# Output of a DFT surrogate for real and hypothetical materials

Calculations on CsLa2ScHgSe6 [P4/nmm] with ML-r²SCAN+rVV10 yield a largest phonon band gap of 13 cm-1.
With ML-DFT-r2SCAN, we obtain for GaAg2Mg5 [Pbam, #55] a cohesive energy Ec of 2.28 eV per atom.
Calculations on GaTe3Mo3As [C2/m, #12] with ML-DFT-r2SCAN yield an ε2^inter(0.5 eV) of 11.5.
Calculations on Co13Yb [Fm-3c, #226] with ML-DFT-r2SCAN yield a θD of 386 K.